Formula  Method  Remark  Interfacial work of separation [J/m²]
bcc W(110) on top of cubic AgBr(110)  ML-r²SCAN+rVV10  this method failed a lab check  2.0
cubic CoSi₂(111) on top of fcc Pd(100)  ML-r²SCAN+rVV10  this method failed a lab check  4.3
R-3c GaF3(10-14) on Fm-3m K2Te(111)  ML-r²SCAN+rVV10  this method failed a lab check  0.5
P63/m Si3N4(11-20) on P63mc GaN(0001)A  ML-r²SCAN+rVV10  this method failed a lab check  3.6
R-3c GaF3(10-14) on Fd-3m C(111), fit 2  ML-r²SCAN+rVV10  this method failed a lab check  1.8
cubic LaPd₃(111) on top of cubic BaSe(100)  ML-r²SCAN+rVV10  this method failed a lab check  1.0
orthorhombic ZnSiN₂(010) on top of hexagonal CuI(0001)A  ML-r²SCAN+rVV10  this method failed a lab check  0.8
P42/nmc HfO2(001) on P21/c Ca3WO6(001)  ML-r²SCAN+rVV10  this method failed a lab check  1.9
fcc Ag(110) on top of cubic GaSb(110)  ML-r²SCAN+rVV10  this method failed a lab check  1.3
SiO₂(100) [I4̄2d] on top of orthorhombic ScAlN₂(110) [wurtzite (10-10)], coincidence cell 2  ML-r²SCAN+rVV10  this method failed a lab check  2.7
cubic InSb(110) on top of cubic Ca₃SnO(100)  ML-r²SCAN+rVV10  this method failed a lab check  1.0
hcp Tl(0001) on top of cubic GaAs(111)B  ML-r²SCAN+rVV10  this method failed a lab check  1.0
cubic Sc₃InN(100) on top of tetragonal Sr₂ZnN₂(001)  ML-r²SCAN+rVV10  this method failed a lab check  1.7
cubic BaO(100) on top of ferroelectric orthorhombic ZrO₂(100)  ML-r²SCAN+rVV10  this method failed a lab check  1.4
Fm-3m CoSi2(111) on Fm-3m SrS(100)  ML-r²SCAN+rVV10  this method failed a lab check  0.7
cubic Rb₂Se(110) on top of cubic CdF₂(111)  ML-r²SCAN+rVV10  this method failed a lab check  0.6
Immm V3B4(001) on P63/mmc Tm(10-10)  ML-r²SCAN+rVV10  this method failed a lab check  3.4
tetragonal WSi₂(101) on top of cubic MgS(100)  ML-r²SCAN+rVV10  this method failed a lab check  0.6
TiO₂(112) [I4₁/amd] on top of monoclinic Pd₇Se₂(001)  ML-r²SCAN+rVV10  this method failed a lab check  0.9
cubic PtP₂(100) on top of orthorhombic InPO₄(011)  ML-r²SCAN+rVV10  this method failed a lab check  1.3
tetragonal Ag₂BaGeS₄(001) on top of tetragonal LiOH(001)  ML-r²SCAN+rVV10  this method failed a lab check  0.2
tetragonal WSi₂(001) on top of cubic TbNiSb(110)  ML-r²SCAN+rVV10  this method failed a lab check  2.6
Fm-3m CrN(100) on I4/mmm Rb2CaH4(001)  ML-r²SCAN+rVV10  this method failed a lab check  0.6
hexagonal Hf₅Ge₃(101̄0) on top of cubic Y₂O₃(110)  ML-r²SCAN+rVV10  this method failed a lab check  2.1
tetragonal TlAlF₄(001) on top of rock-salt CdO(100)  ML-r²SCAN+rVV10  this method failed a lab check  0.3
kesterite Cu₂ZnGeTe₄(001) on top of cubic HfO₂(111)  ML-r²SCAN+rVV10  this method failed a lab check  0.5
P63/mmc Cr2AlC(0001) on Pbam PbZrO3(001)  ML-r²SCAN+rVV10  this method failed a lab check  2.3
hexagonal TaB₂(101̄1) on top of tetragonal CuInSe₂(101)  ML-r²SCAN+rVV10  this method failed a lab check  1.1
TaN(101̄0) [P6̄2m] on top of cubic NaCl(100)  ML-r²SCAN+rVV10  this method failed a lab check  1.0
hexagonal ZrB₂(0001) on top of grossite CaAl₄O₇(100)  ML-r²SCAN+rVV10  this method failed a lab check  1.6
fcc Al(111) on top of orthorhombic MgTe₂O₅(110)  ML-r²SCAN+rVV10  this method failed a lab check  1.5
triclinic In₄Sn₃O₁₂(011̄) on top of stannite Cu₂CdSnTe₄(101)  ML-r²SCAN+rVV10  this method failed a lab check  0.9